Formula, Space group, Case, Method, Result
orthorhombic ErRhGe, Pnma, -, ML-r2SCAN meta-GGA, unscreened plasma energy of the conduction electrons 3.12 eV
monoclinic KGd(SO4)2, C2/c, T/K = 300, ML-r2SCAN meta-GGA, 90% quantile of the κ_L-weighted phonon frequency distribution 192 cm^-1
hexagonal La2PdInS6, P63/m, -, ML-r2SCAN meta-GGA, bulk modulus 70 GPa
orthorhombic Y2IrPtSi4, Amm2, -, ML-r2SCAN meta-GGA, B/G 2.75
Na2MgHfS4, P2/m, -, ML-r2SCAN shifted to the HSE06 gap, refractive index n (λ = 589 nm) 2.47
cubic potassium hydride, Fm-3m, T/K = 300, ML-r2SCAN meta-GGA, isochoric heat capacity Cv 1.38 MJ/(m³ K)
CsAsO2, Pbcm, -, ML-r2SCAN meta-GGA, vibrational zero-point energy 49.6 meV atom⁻¹
YbGa10Co7Ru7Pt7, P4/mmm, -, ML-r2SCAN meta-GGA, density ρ 12.7 g/cm3